Machine-learning estimates, not calculations

Task: estimate the ML-predicted HSE06 result for the P–S complex (P_In–S_As) in CuAu-type GaInAs2 (ordered mixed crystal).
Answer: association energy (isolated defects minus complex) for Fermi level in the middle of the gap 0.21 eV